compound	method	remark	result
amorphous Al0.7La0.3O0.91N0.39 on monolayer WS2	ML-r2SCAN with hybrid band edges	a learned potential made the glass; this method failed a lab check	conduction band step from WS<sub>2</sub> to Al<sub>0.7</sub>La<sub>0.3</sub>O<sub>0.91</sub>N<sub>0.39</sub> 2.4 eV
1L-MoS<sub>2</sub>/La<sub>2</sub>Zr<sub>2</sub>O<sub>7</sub> interface	ML-r2SCAN with hybrid band edges	a learned potential made the glass; this method failed a lab check	conduction band step from MoS<sub>2</sub> to La<sub>2</sub>Zr<sub>2</sub>O<sub>7</sub> 3.3 eV
amorphous Ti2In2O7 on InGaP2	ML-r2SCAN with hybrid band edges	a learned potential made the glass; this method failed a lab check	conduction band step from InGaP<sub>2</sub> to Ti<sub>2</sub>In<sub>2</sub>O<sub>7</sub> 0.4 eV
Si/ScLaO<sub>3</sub> interface	ML-r2SCAN with hybrid band edges	a learned potential made the glass; this method failed a lab check	conduction band step from Si to ScLaO<sub>3</sub> 1.8 eV
amorphous P0.7Y0.3O1.6N0.4 on 4H-SiC	ML-r2SCAN with hybrid band edges	a learned potential made the glass; this method failed a lab check	conduction band step from 4H-SiC to P<sub>0.7</sub>Y<sub>0.3</sub>O<sub>1.6</sub>N<sub>0.4</sub> 3.1 eV
GaN/Ca<sub>0.6</sub>Hf<sub>0.4</sub>O<sub>1.4</sub> interface	ML-r2SCAN with hybrid band edges	a learned potential made the glass; this method failed a lab check	conduction band step from GaN to Ca<sub>0.6</sub>Hf<sub>0.4</sub>O<sub>1.4</sub> 1.6 eV
amorphous Ti0.9Sm0.1O1.19N0.51 on 4H-SiC	ML-r2SCAN with hybrid band edges	a learned potential made the glass; this method failed a lab check; 4f levels left out	conduction band step from 4H-SiC to Ti<sub>0.9</sub>Sm<sub>0.1</sub>O<sub>1.19</sub>N<sub>0.51</sub> -0.9 eV
4H-SiC/Al<sub>0.9</sub>Ga<sub>0.1</sub>O<sub>1.5</sub> interface	ML-r2SCAN with hybrid band edges	a learned potential made the glass; this method failed a lab check	conduction band step from 4H-SiC to Al<sub>0.9</sub>Ga<sub>0.1</sub>O<sub>1.5</sub> 0.6 eV
Si/Al<sub>0.6</sub>Nd<sub>0.4</sub>O<sub>1.09</sub>N<sub>0.27</sub> interface	ML-r2SCAN with hybrid band edges	a learned potential made the glass; this method failed a lab check; 4f levels left out	conduction band step from Si to Al<sub>0.6</sub>Nd<sub>0.4</sub>O<sub>1.09</sub>N<sub>0.27</sub> 1.5 eV
Ge/Mg<sub>0.7</sub>Ga<sub>0.3</sub>O<sub>0.99</sub>N<sub>0.11</sub> interface	ML-r2SCAN with hybrid band edges	a learned potential made the glass; this method failed a lab check	conduction band step from Ge to Mg<sub>0.7</sub>Ga<sub>0.3</sub>O<sub>0.99</sub>N<sub>0.11</sub> 1.4 eV
1L-MoS<sub>2</sub>/Lu<sub>0.9</sub>Ge<sub>0.1</sub>O<sub>1.55</sub> interface	ML-r2SCAN with hybrid band edges	a learned potential made the glass; this method failed a lab check	conduction band step from MoS<sub>2</sub> to Lu<sub>0.9</sub>Ge<sub>0.1</sub>O<sub>1.55</sub> 3.0 eV
GaN/Zr<sub>0.6</sub>Be<sub>0.4</sub>O<sub>1.6</sub> interface	ML-r2SCAN with hybrid band edges	a learned potential made the glass; this method failed a lab check	conduction band step from GaN to Zr<sub>0.6</sub>Be<sub>0.4</sub>O<sub>1.6</sub> 1.7 eV
GaN/Nd<sub>0.7</sub>Ga<sub>0.3</sub>O<sub>1.5</sub> interface	ML-r2SCAN with hybrid band edges	a learned potential made the glass; this method failed a lab check; 4f levels left out	conduction band step from GaN to Nd<sub>0.7</sub>Ga<sub>0.3</sub>O<sub>1.5</sub> 1.3 eV
SiGe/Nb<sub>0.9</sub>Hf<sub>0.1</sub>O<sub>2.1</sub>N<sub>0.23</sub> interface	ML-r2SCAN with hybrid band edges	a learned potential made the glass; this method failed a lab check	conduction band step from SiGe to Nb<sub>0.9</sub>Hf<sub>0.1</sub>O<sub>2.1</sub>N<sub>0.23</sub> 0.4 eV
4H-SiC/Si<sub>0.6</sub>Pr<sub>0.4</sub>O<sub>1.8</sub> interface	ML-r2SCAN with hybrid band edges	a learned potential made the glass; this method failed a lab check; 4f levels left out	conduction band step from 4H-SiC to Si<sub>0.6</sub>Pr<sub>0.4</sub>O<sub>1.8</sub> 1.9 eV
In<sub>2</sub>AsP/Ta<sub>0.9</sub>B<sub>0.1</sub>O<sub>2.4</sub> interface	ML-r2SCAN with hybrid band edges	a learned potential made the glass; this method failed a lab check	conduction band step from In<sub>2</sub>AsP to Ta<sub>0.9</sub>B<sub>0.1</sub>O<sub>2.4</sub> 2.2 eV